Approximate values from a learned model for materials that may not exist (not calculations):

ML-r2SCAN gives one calcium and one silicon atom with their lattice sites swapped in calcium metasilicate (CaSiO₃) (Pnma) (charge: 0) a swap energy ΔE_swap for two nearby atoms of 5.44 eV.
ML-r2SCAN predicts that the Y₂Sc₂Zr₂BeB₁₁(21-30) surface (P-6m2) has a surface energy of 2.52 J/m^2.
ML-HSE06, on the structure from r2SCAN predicts that Li₂MnSnS₄ (I-4) has a high-frequency dielectric constant of 4.48.
ML-r2SCAN+rVV10 predicts that P63/m LaBr3(11-20) on I4/mmm Ba2SnO4(001) (remark: this method failed a lab check) has an ideal work of separation of 0.18 J/m^2.